{"compound": "α-FeSi2/Cd2SeTe (110) interface", "method": "ML-r2SCAN", "interfacial energy γ [J m-2]": 1.80}
{"compound": "Ti36As6C3N34", "space_group": "P-3m1", "method": "ML-r2SCAN", "plasma energy [eV]": 2.79}